ML-r²SCAN gives CsRbVPN4 (I-42d, #122) an isotopically pure average lattice thermal conductivity at room temperature (r2SCAN, BTE) of 4.5 W/(m·K).
ML-r²SCAN+rVV10 predicts that RbGdHgS3 (Cmcm) has an isotopically pure average lattice thermal conductivity at room temperature (r2SCAN, BTE) of 1.16 W/(m·K).
ML-r²SCAN+U predicts that YFe4B4Sb4O24 (P21212) (at 300 K) has a kL (no isotope scattering) of 5.7 W/(m·K).
ML-r²SCAN gives Ca6SnO8 (Fm-3m) (at 300 K) a kL (no isotope scattering) of 9.0 W/(m·K).
ML-r²SCAN+rVV10 gives Ba9Sb2Te6 (P-31m, #162) (temperature: 300) an isotopically pure average lattice thermal conductivity at room temperature (r2SCAN, BTE) of 1.76 W/(m·K).
ML-r²SCAN gives CdScON (Pca21, #29) (at 300 kelvin) a kL (no isotope scattering) of 11.8 W/(m·K).
ML-r²SCAN predicts that Ba5Yb2Br6O5 (Pnma, #62) (at 300 kelvin) has a kL (no isotope scattering) of 0.83 W/(m·K).
ML-r²SCAN predicts that YMo(BO3)2 (R-3) has an isotopically pure average lattice thermal conductivity at room temperature (r2SCAN, BTE) of 11.8 W/(m·K).
ML-r²SCAN+rVV10 predicts that BaBi2O4 (C2/m) has an isotopically pure average lattice thermal conductivity at room temperature (r2SCAN, BTE) of 2.67 W/(m·K).
ML-r²SCAN+rVV10 gives Al2BiAs (P-4m2) an isotopically pure average lattice thermal conductivity at room temperature (r2SCAN, BTE) of 28.7 W/(m·K).
ML-r²SCAN+rVV10 gives RaY2S4 (Cmcm, #63) (at 300 kelvin) a kL (no isotope scattering) of 3.13 W/(m·K).
ML-r²SCAN predicts that Ca2Pd(AsO4)2 (C2/m, #12) (at 300 kelvin) has a kL (no isotope scattering) of 2.93 W/(m·K).
ML-r²SCAN gives Ba2Bi2O5 (P21/m, #11) (at 300 kelvin) a kL (no isotope scattering) of 1.65 W/(m·K).
ML-r²SCAN gives ZnAl2Se3S (P1, #1) (at 300 kelvin) a kL (no isotope scattering) of 10.4 W/(m·K).
ML-r²SCAN gives CaTa2O6 (calcium metatantalate) (P321, #150) (at 300 kelvin) a kL (no isotope scattering) of 4.7 W/(m·K).
ML-r²SCAN predicts that Mg3CaS4 (Cm) has an isotopically pure average lattice thermal conductivity at room temperature (r2SCAN, BTE) of 11.6 W/(m·K).